Source of all values: a machine-learned model estimating the named method's output, not calculations or measurements. Some random noise has been added.

Within ML-r2SCAN, the interfacial work of separation (both surfaces relaxed, impurity retained by the one that binds it more strongly) for Ti-ended 211 MAX-type Ti2SnC(0001) coated with TiAl(101), with a sheet density of 1.2e15 B atoms per cm² at the boundary (remark: not checked against measurements) comes to 4.7 J/m².
The ML-HSE06 prediction for the defect-defect binding energy of the first-neighbour pair formed by one Br atom in place of a host N atom and one B atom in an interstitial position in bulk hexagonal BN (remark: all defects neutral) is 5.3 eV.
At the ML-HSE06 level, the complex binding energy (sum of the two neutral formation energies minus that of the neutral pair) for substitutional Te on the O site immediately neighbouring Bi at a site normally held by O in La2O3 (P-3m1) is about 0.3 eV.
Question: For the 1NN complex of the O-on-N substitution with one Zn atom in an interstitial position in bulk hexagonal BN, what is the pair binding energy (neutral charge states, negative if unbound) in ML-HSE06? Answer: 2.33 eV.
In the ML-HSE06 description of a substitutional Co atom paired with substitutional Al on the Si site at nearest-neighbour distance in Si (Fd-3m) (remark: all defects neutral), the pairwise binding energy is 0.4 eV.
Note that the ML-HSE06 neutral-pair binding energy for an extra vanadium atom between lattice sites adjacent to substitutional Re on the Ge site in SiGe, ordered as zinc blende (the real alloy is random) is 2.2 eV.
For an interstitial C atom at the plane of contact between amorphous Zr0.6Tm0.4O1.54N0.17 and Si(001) (remark: an idealized interface; a learned potential made the glass), ML-r2SCAN gives the bulk-to-interface segregation energy as -3.7 eV.
In ML-r2SCAN, the work of separation after relaxation associated with the Sn(100)/AlF3(11-20) (rhombohedral trifluoride structure) boundary decorated with Cl at a dose of 5.8e14 cm^-2 (remark: not checked against measurements) is 0.1 J/m².
Within the ML-r2SCAN approximation, the interfacial segregation energy (energy at the preferred interface site, taking the semiconductor interior as zero) for Se substituting for Si placed at the Sb-on-Si(111) interface (remark: an idealized interface) takes the value -1.7 eV.
